Machine-learning estimates, not calculations

## ScPdSb(110) (F-43m) on SiC2N4(100) (Pn-3m)
surrogate r2SCAN+rVV10 results
ideal work of separation (W_sep): 1.3 J/m^2

## Cu(111) bonded to B-terminated YB2(0001)
surrogate r2SCAN+rVV10 results
remark: this method has passed no lab check, and failed one on pairs that react
separation work: 4.5 J/m^2

## HfTe3(001) (P2_1/m) on VRh3(100) (Pm-3m)
surrogate r2SCAN+rVV10 results
ideal work of separation (W_sep): 2.2 J/m^2

## ScAlN2(110) (Pmc2_1) [wurtzite (10-10)] on NdOCl(001) (P4/nmm)
surrogate r2SCAN+rVV10 results
ideal work of separation (W_sep): 0.5 J/m^2

## LaTe(100) (Fm-3m) on Ni3C(10-14) (R-3c)
surrogate r2SCAN+rVV10 results
ideal work of separation (W_sep): 2.5 J/m^2

## W(100) (Pm-3n) on CdAs2O6(10-10) (P-31m)
surrogate r2SCAN+rVV10 results
remark: this method failed a lab check: work of separation
ideal work of separation (W_sep): 4.6 J/m^2

## Pt2Ge3(100) (Pnma) on Zn(10-10) (P6_3/mmc)
surrogate r2SCAN+rVV10 results
ideal work of separation (W_sep): 2.2 J/m^2

## Sc5Ge3(10-10) (P6_3/mcm) on TaP(101) (I4_1md)
surrogate r2SCAN+rVV10 results
ideal work of separation (W_sep): 3.3 J/m^2

## P42/nmc HfO2(100) on Pca21 ZrO2(110)
surrogate r2SCAN+rVV10 results
ideal work of separation (W_sep): 3.9 J/m^2

## P6222 NbSi2(10-10) on P6222 NbGe2(10-10)
surrogate r2SCAN+rVV10 results
ideal work of separation (W_sep): 4.4 J/m^2

## Au(110) (Fm-3m) on AgAlSe2(101) (I-42d)
surrogate r2SCAN+rVV10 results
remark: this method failed a lab check: work of separation
ideal work of separation (W_sep): 1.1 J/m^2

## Al(111) bonded to Sn-terminated Zr2SnC(0001)
surrogate r2SCAN+rVV10 results
remark: this method has passed no lab check, and failed one on pairs that react
separation work: 1.8 J/m^2

## Co2FeAl(100) (Fm-3m) on RbF(100) (Fm-3m)
surrogate r2SCAN+rVV10 results
remark: this method failed a lab check: work of separation
ideal work of separation (W_sep): 0.4 J/m^2

## Ru5Si3(010) (Pbam) on CaPtF6(01-12) (R-3)
surrogate r2SCAN+rVV10 results
remark: this method failed a lab check: work of separation
ideal work of separation (W_sep): 1.1 J/m^2

## ScGe(010) (Cmcm) on Ba2ZrS4(001) (I4/mmm)
surrogate r2SCAN+rVV10 results
remark: this method failed a lab check: work of separation
ideal work of separation (W_sep): 0.9 J/m^2

## Pm-3m NbRh3(111) on Pm-3m KMgF3(110)
surrogate r2SCAN+rVV10 results
remark: this method failed a lab check: work of separation
ideal work of separation (W_sep): 0.7 J/m^2

## I4/mmm TiAl3(001) on Pm-3m TiRe(100)
surrogate r2SCAN+rVV10 results
ideal work of separation (W_sep): 5.1 J/m^2

## SmSI(0001) (R-3m) on Al2O3(01-12) (R-3c)
surrogate r2SCAN+rVV10 results
ideal work of separation (W_sep): 0.3 J/m^2

## InP(110) (F-43m) on AlGaAs2(001) (P-4m2) [zincblende (100)]
surrogate r2SCAN+rVV10 results
ideal work of separation (W_sep): 0.8 J/m^2

## Ti3Al(0001) (P6_3/mmc) on Sr3SnO(110) (Pm-3m)
surrogate r2SCAN+rVV10 results
ideal work of separation (W_sep): 1.3 J/m^2

## LaB6(111) (Pm-3m) on Ti(0001) (P6_3/mmc)
surrogate r2SCAN+rVV10 results
ideal work of separation (W_sep): 4.1 J/m^2

## Im-3m Ta(111) on Pnma Sr2Ge(100)
surrogate r2SCAN+rVV10 results
remark: this method failed a lab check: work of separation
ideal work of separation (W_sep): 1.7 J/m^2

## P4/mbm Mo3B2(110) on I4/mmm Ba2ZnN2(001)
surrogate r2SCAN+rVV10 results
remark: this method failed a lab check: work of separation
ideal work of separation (W_sep): 1.8 J/m^2

## I-42d CuInSe2(101) on Im-3 IrAs3(110)
surrogate r2SCAN+rVV10 results
ideal work of separation (W_sep): 1 J/m^2

## Nb2AlC(0001) (P6_3/mmc) on VIr3(110) (Pm-3m)
surrogate r2SCAN+rVV10 results
ideal work of separation (W_sep): 6.3 J/m^2

## Cr3C(010) (Pnma) on ThIr5(0001) (P6/mmm)
surrogate r2SCAN+rVV10 results
ideal work of separation (W_sep): 6.7 J/m^2

## TiSi(110) (Pnma) on LiAlGe(110) (F-43m)
surrogate r2SCAN+rVV10 results
remark: this method failed a lab check: work of separation
ideal work of separation (W_sep): 1.6 J/m^2

## LiRhO2(10-14) (R-3m) on ScPO4(110) (I4_1/amd)
surrogate r2SCAN+rVV10 results
ideal work of separation (W_sep): 0.9 J/m^2

## Cd(0001) (P6_3/mmc) on HfO2(111) (Fm-3m)
surrogate r2SCAN+rVV10 results
remark: this method failed a lab check: work of separation
ideal work of separation (W_sep): 0.5 J/m^2

## Fe3Si(100) (Fm-3m) on BaSnO3(100) (Pm-3m)
surrogate r2SCAN+rVV10 results
remark: this method failed a lab check: work of separation
ideal work of separation (W_sep): 3.2 J/m^2

## NbPd3(112) (I4/mmm) on InBO3(10-11) (R-3c)
surrogate r2SCAN+rVV10 results
remark: this method failed a lab check: work of separation
ideal work of separation (W_sep): 2.1 J/m^2

## R-3c AlF3(11-20) on Fm-3m CaS(100)
surrogate r2SCAN+rVV10 results
ideal work of separation (W_sep): 0.7 J/m^2